| Compound | Space group | Theory | Im ε_inter at ħω = 0.5 eV |
|---|---|---|---|
| Y5Si3C | P63/mcm | ML-r²SCAN | 32.0 |